Si38.6Zr2.9O9.4N49.1 glass by ML-r2SCAN with HSE06's shift (remark: a learned potential made the glass; this method failed a lab check) -> predicted Tauc optical gap 3.68 eV
Rb2NaLiTlS3 (Ibam, #72), point defect F_S by ML-r2SCAN with HSE06 band edges (remark: further charges may be stable) -> (0/-1) acceptor level above the valence band 1.12 eV
BaZn2P2 (P-3m1, #164), point defect V_Ba, in the growth that favours it most by ML-r2SCAN+rVV10 with HSE06 band edges (remark: further charges may be stable) -> formation energy ΔEf with the Fermi level at the center of the bandgap 0.81 eV
Cr2AlC(0001) [P6_3/mmc]/Mg2Si(111) [Fm-3m] stack by ML-r2SCAN+rVV10 (remark: this method failed a lab check) -> ideal work of separation (W_sep) 2.47 J/m^2
InSe monolayer/ZrN(100) by ML-r2SCAN+rVV10 with HSE06 band edges (remark: this method failed a lab check) -> n-type Schottky barrier 0.26 eV
Na3FeS3 (P2_1/c, #14), point defect V_S, in the growth that favours it most by ML-r2SCAN with HSE06 band edges (remark: further charges may be stable) -> formation energy ΔEf with the Fermi level at the center of the bandgap 1.66 eV
V2MnIr2NiGa2 (Pmmm, #47) by ML-r2SCAN -> plasma frequency 3.01 eV
Na4Li2PS5Br (C2/c) by ML-r2SCAN -> formation energy from the elements -1.26 eV atom⁻¹
Zn48Co7Rh (Immm, #71) by ML-r2SCAN -> plasma frequency 3.26 eV
Rh3Tc (P4/mmm) by ML-r2SCAN -> predicted band-gap energy 0.00 eV
K(110) on YF3(010) (β-YF3 structure) by ML-r2SCAN+rVV10 with HSE06 band edges -> n-type Schottky barrier 1.89 eV
Co3BeO4 (Pmn2_1, #31), point defect Be_i by ML-HSE06 (remark: further charges may be stable) -> (+1/0) donor level above the valence band 2.52 eV
V3Rh on 4H-SiC(0001) by ML-r2SCAN with HSE06 band edges (remark: this method failed a lab check) -> n-type Schottky barrier 1.09 eV
IrSr on amorphous SiO2 by ML-r2SCAN (remark: a learned potential made the glass; this method failed a lab check) -> effective work function of the metal on the dielectric 2.92 eV
C10H8MnN6O4S2 (P-1, #2) by ML-HSE06 -> predicted band-gap energy 2.30 eV
GdSiAcO5 (P3_1, #144), point defect Ta_Ac by ML-HSE06 (remark: further charges may be stable) -> (+1/0) donor level above the valence band 4.78 eV
ordered Mg0.2Zn0.8Se0.8S0.2 (R3m, #160) by ML-r2SCAN+rVV10 -> formation energy from the elements -0.99 eV atom⁻¹
MnSi on AlSb(001) by ML-r2SCAN -> interface energy E_int 2.13 J/m^2
AgBi2Se3 (Cmc21), (010) surface by ML-r2SCAN+rVV10 -> surface energy γ 0.31 J/m^2
AlPd5Se8 (F-43m, #216), (111) slab by ML-RPBE -> DFT-RPBE adsorption energy E_ads of H -0.04 eV
K14V7Cu9Te28Se (Fddd, #70) by ML-HSE06 -> predicted band-gap energy 1.03 eV
BiOI monolayer/Y(0001) by ML-r2SCAN+rVV10 with HSE06 band edges (remark: this method failed a lab check) -> n-type Schottky barrier -0.76 eV
CdSe0.875Te0.125–Hg0.4375Zn0.25Mg0.3125Se heterointerface, strained to GaSb (001) by ML-HSE06+SOC (remark: this method failed a lab check) -> valence band offset of the first layer with respect to the second layer 0.08 eV
InAs0.125P0.875/GaAs on GaAs(001) by ML-HSE06+SOC (remark: this method failed a lab check) -> conduction band offset of the second layer with respect to the first layer 0.20 eV